# Machine-learning estimates for real and hypothetical materials (not simulated directly)

According to ML-DD-RSH-CAM, Ag vacancy in Li26AgBi9 (space group P-62m) (remark: further charges may be stable) has a (0/1+) defect level above the top of the valence band of 0.0 eV.

At the ML-r²SCANh level, BaNi4O5 (space group C2/m) shows an enthalpy of formation of -1.5 eV per atom.

At the ML-r2SCAN level, a single rhodium impurity atom in bcc Mo shows an enthalpy of solution from the pure element of 0.6 eV.

According to ML-r2SCAN, a neutral N-site vacancy (VN) in Sc2WC2N (space group P-3m1) (at the N-rich extreme) has an energy of formation of 2.7 eV.

At the ML-HSE06+SOC level, CdS0.0625Se0.9375/ZnSe on In0.75Al0.25As(001) (remark: this method failed a lab check) shows a hole barrier from CdS0.0625Se0.9375 into ZnSe of -0.2 eV.

At the ML-r²SCAN+rVV10 level, KRbLaScZn2Se6 (space group Cmcm) shows an effective mass (holes) of 0.8 m_0.

At the ML-r2SCAN level, the (112) surface plane of BiMg3Au2 (space group Pmc2_1) shows a γ_surf of 0.6 J m⁻².

According to ML-r²SCAN+rVV10, a PrNbO4(010) (C2/c)/Cu(100) (Fm-3m) stack (remark: this method failed a lab check) has a separation work of 1.1 J m⁻².

According to ML-HSE06, the (10-1) surface plane of Ag6Si2O7 (space group P2_1) (from the bulk band edges) has a valence band maximum below the vacuum level of 6.4 eV.

According to an ML model of a dielectric-dependent hybrid+SOC, the BiAlO3/BaxPb1−xTiO3 (x = 0.5) interface (substrate: Ca0.5Pb0.5Zr0.5Ge0.5O3(001)) (remark: this method failed a lab check) has a hole barrier from BiAlO3 into Ba0.5Pb0.5TiO3 of -0.3 eV.

At the ML-r2SCAN level, the (010) surface plane of Mg2FeO5 (space group P2_12_12_1) shows a valence band maximum below the vacuum level of 5.8 eV.

According to ML-r2SCAN, Rb2MgSn2S5 (space group Cm) has a low-frequency dielectric constant of 10.

According to ML-r²SCAN with HSE06 band edges, substitutional O on the vanadium site (O(V)) in VRuSb (space group F-43m) (at the chemical potential limit most favorable to the defect) (remark: further charges may be stable) has a formation energy with the Fermi level at midgap of 3.9 eV.

According to ML-r²SCAN+rVV10, Fr10Cs5Li3As6 (space group P63/mmc) has an effective mass (holes) of 2.8 m_0.

At the ML-r2SCAN level, Ba8Ti2Cu7Ge3S20 (space group P-1) shows an estimated band gap of 0.4 eV.

According to ML-r2SCAN, TiZnB (space group P-6m2) has an electrical resistivity at 300 K of 19 μΩ-cm.

According to ML-r²SCAN+rVV10 with HSE06 band edges, monolayer PdS2 on Ni(100) (remark: this method failed a lab check) has a φBn of 0.8 eV.

At the ML-RPBE level, the (101) surface of K3Sc2Ta2IrO12 (space group P21) shows a RPBE-calculated carbon adsorption energy ΔE_C* of 3.3 eV.

According to ML-r²SCAN+rVV10, the Y(0001)/ML ZrS2 contact has an ideal work of separation (unrelaxed) of 3.0 J m⁻².

According to ML-r²SCAN+rVV10, the (113) surface plane of InCl (space group P4/nmm) has a valence band maximum below the vacuum level of 4.9 eV.

At the ML-r²SCAN+rVV10 level, LuHf8AlN8 (space group Imm2) shows a bulk modulus B0 of 239 GPa.

At the ML-r²SCAN+D3 level, amorphous Sb13Se20S67 (remark: a learned potential made the glass) shows a formation energy E_f of 0.0 eV per atom.

According to ML-r2SCAN, Mg4PoSe3 (space group P-6m2) has a modulus of elasticity in shear of 33 GPa.

According to ML-r2SCAN, Sc2Mn2O7 (space group Ima2) has a modulus of elasticity in shear of 111 GPa.

At the ML-r2SCAN level, CaPb3 on top of AlGaAs2(001) shows an interface energy per unit area of 0.0 J m⁻².

According to ML-r²SCAN+rVV10 with HSE06 band edges, MoS2(0001) (P6_3/mmc) on BaI2(001) (Pnma) has a hole barrier from MoS2 into BaI2 of 0.0 eV.

At the ML-r2SCAN level, SrAg5 (space group F-43m) shows an enthalpy of formation of -0.1 eV per atom.

At the ML-r2SCAN level, the (001) surface of Y2NiSe (space group Cmcm) shows a work function of 3.1 eV.

According to ML-r²SCAN+rVV10, the (01-1) surface plane of AuCuGaSiTe4 (space group P-1) has a γ_surf of 0.3 J m⁻².

According to ML-RPBE, the (110) surface plane of BaSiO3 (space group P4mm) has a RPBE-calculated hydrogen adsorption energy ΔE_H* of 0.9 eV.

At the ML-r²SCAN with HSE06 band edges level, a native S interstitial (S(i)) in ordered SrTe0.2S0.8 (space group C2/m) (at the chemical potential limit most favorable to the defect) (remark: further charges may be stable) shows a formation energy with the Fermi level at midgap of 1.8 eV.

According to ML-r²SCAN+rVV10, IrZn2Sb (space group P21/c) has an estimated band gap of 0.0 eV.